Estimates for ideal, clean interfaces

cubic Li2AgSb(100) covered by TaN(10-10) (P-6m2) / estimated r2SCAN+rVV10 (remark: this method failed a lab check: work of separation) / work of separation 1.35 J/m²
P21/c SrNb2O6(010) on P21/m Bi2In4S9(001) / estimated r2SCAN+rVV10 / work of separation 0.86 J/m²
Ima2 Ba2In2O5(100) on I4/mmm Ca4As2O(101) / estimated r2SCAN+rVV10 / work of separation 2 J/m²
Au(111)/Al-terminated Ti2AlC(0001) / estimated r2SCAN+rVV10 (remark: this method has passed no lab check, and failed one on pairs that react) / work of separation 3.05 J/m²
TiO2(101) (P4_2/mnm) covered by tetragonal SrGa4(103) / estimated r2SCAN+rVV10 (remark: this method failed a lab check: work of separation) / work of separation 0.96 J/m²
Ni(111)/C54-structured TiSi2(111) / estimated r2SCAN+rVV10 (remark: this method has passed no lab check, and failed one on pairs that react) / work of separation 3.89 J/m²
cubic YPt3(110) covered by monoclinic Cu6Sn5(100) / estimated r2SCAN+rVV10 / work of separation 3.26 J/m²
tetragonal TaRu(101) covered by CaF2-type NiSi2(110) / estimated r2SCAN+rVV10 / work of separation 4.26 J/m²